Estimated by a model fitted to DFT

Ti-ended 211 MAX-structured Ti₂AlN(0001) covered by CoAl(110) by estimated r²SCAN+rVV10 (remark: this method has passed no lab check, and failed one on pairs that react) => separation work 5.04 J/m^2
P2₁/c Ba₂Bi₂O₅(100) covered by Pm3̄m RbCaF₃(110) by estimated r²SCAN+rVV10 => ideal work of separation (W_sep) 0.62 J/m^2
P6₃/mmc C(0001) covered by P6₃/mmc Be(0001) by estimated r²SCAN+rVV10 => ideal work of separation (W_sep) 0.43 J/m^2
I4/mcm Ta2B(001) on I41/amd YSi2(001) by estimated r²SCAN+rVV10 => ideal work of separation (W_sep) 4.65 J/m^2
Fm3̄m Rb₂Se(111) covered by P6₄22 TaSi₂(0001) by estimated r²SCAN+rVV10 (remark: this method failed a lab check: work of separation) => ideal work of separation (W_sep) 0.47 J/m^2
I4/mmm Pt₂Si(112) covered by P6₃/mmc Nb₂AlC(0001) by estimated r²SCAN+rVV10 => ideal work of separation (W_sep) 4.61 J/m^2
Fm-3m Co(100) on P63/mmc MoTe2(0001) by estimated r²SCAN+rVV10 (remark: this method failed a lab check: work of separation) => ideal work of separation (W_sep) 1.22 J/m^2
Pnma BaI₂(101) covered by I4₁md NbAs(001) by estimated r²SCAN+rVV10 (remark: this method failed a lab check: work of separation) => ideal work of separation (W_sep) 0.93 J/m^2
Fm3̄m ErAs(100) covered by P4/nmm ZrSiSe(001) by estimated r²SCAN+rVV10 => ideal work of separation (W_sep) 0.57 J/m^2
Fm3̄m Rh(111) covered by Pm3̄m ScPt(111) by estimated r²SCAN+rVV10 => ideal work of separation (W_sep) 3.72 J/m^2
P63/mmc Zn(0001) on Fm-3m Mg2Ge(110) by estimated r²SCAN+rVV10 (remark: this method failed a lab check: work of separation) => ideal work of separation (W_sep) 1.21 J/m^2
Pm3̄m NbRh₃(110) covered by P6₃/mmc NiSb(101̄1) by estimated r²SCAN+rVV10 => ideal work of separation (W_sep) 3.31 J/m^2
C2/c ZnSiO₃(110) covered by F4̄3m AlP(110) by estimated r²SCAN+rVV10 => ideal work of separation (W_sep) 0.86 J/m^2
I4₁/a SrMoO₄(112) covered by Fd3̄m Bi₂Ir₂O₇(100) by estimated r²SCAN+rVV10 (remark: this method failed a lab check: work of separation) => ideal work of separation (W_sep) 0.79 J/m^2
Fm3̄m KCl(110) covered by P4̄3m Cu₃TaS₄(110) by estimated r²SCAN+rVV10 => ideal work of separation (W_sep) 0.53 J/m^2
F4̄3m ScPdSb(110) covered by Pnma PbCl₂(100) by estimated r²SCAN+rVV10 => ideal work of separation (W_sep) 1.01 J/m^2
P3̄m1 MgI₂(0001) covered by Pca2₁ ZrO₂(100) by estimated r²SCAN+rVV10 => ideal work of separation (W_sep) 0.28 J/m^2
C2/m Gd₃BiO₃(100) covered by Pnma Ir₂Si(100) by estimated r²SCAN+rVV10 (remark: this method failed a lab check: work of separation) => ideal work of separation (W_sep) 2.8 J/m^2
R3̄ ZnSnF₆(011̄2) covered by Fd3̄m ScNi₂(111) by estimated r²SCAN+rVV10 (remark: this method failed a lab check: work of separation) => ideal work of separation (W_sep) 3.38 J/m^2
R3̄c NaNO₃(112̄0) covered by P6₃/mmc Mg(101̄1) by estimated r²SCAN+rVV10 (remark: this method failed a lab check: work of separation) => ideal work of separation (W_sep) 1.31 J/m^2
Fm-3m Al(100) on R-3c AlF3(11-20) by estimated r²SCAN+rVV10 (remark: this method failed a lab check: work of separation) => ideal work of separation (W_sep) 0.23 J/m^2
Pm3̄m RbGeI₃(110) covered by Cmcm Sr₃Sn₂O₇(100) by estimated r²SCAN+rVV10 => ideal work of separation (W_sep) 0.25 J/m^2
P6₃/mcm Zr₅Al₃C(0001) covered by P4/mmm FePd(101) by estimated r²SCAN+rVV10 => ideal work of separation (W_sep) 3.53 J/m^2
Fm3̄m BaF₂(110) covered by Immm V₃B₄(001) by estimated r²SCAN+rVV10 (remark: this method failed a lab check: work of separation) => ideal work of separation (W_sep) 0.88 J/m^2
F4̄3m AlAs(110) covered by I4̄2d CdSiAs₂(110) by estimated r²SCAN+rVV10 => ideal work of separation (W_sep) 1.63 J/m^2
P6₃/mmc MoS₂(0001) covered by Pm3̄m TmMg(110) by estimated r²SCAN+rVV10 (remark: this method failed a lab check: work of separation) => ideal work of separation (W_sep) 1.58 J/m^2
P-6m2 MoP(10-11) on P63/mmc Ho(10-11) by estimated r²SCAN+rVV10 => ideal work of separation (W_sep) 3.46 J/m^2
P63/mmc Ru(10-11) on Fd-3m ZrW2(111) by estimated r²SCAN+rVV10 => ideal work of separation (W_sep) 6.24 J/m^2
B-ended aluminium diboride-structured AlB₂(0001) covered by Ni(001) by estimated r²SCAN+rVV10 (remark: this method has passed no lab check, and failed one on pairs that react) => separation work 4.36 J/m^2
Im-3m Li(110) on R-3 CaSnO3(0001) by estimated r²SCAN+rVV10 (remark: this method failed a lab check: work of separation) => ideal work of separation (W_sep) 1.16 J/m^2
P6̄m2 TaN(101̄0) covered by R3̄m Bi₄Se₃(0001) by estimated r²SCAN+rVV10 => ideal work of separation (W_sep) 0.53 J/m^2
R-3m NaYS2(10-14) on Pnma SrSnO3(010) by estimated r²SCAN+rVV10 => ideal work of separation (W_sep) 2.08 J/m^2